monoclinic V2Ag5SbSe4S4 (space group Pm)
functional: ML-r²SCAN+rVV10
predicted E_g: 0.40 eV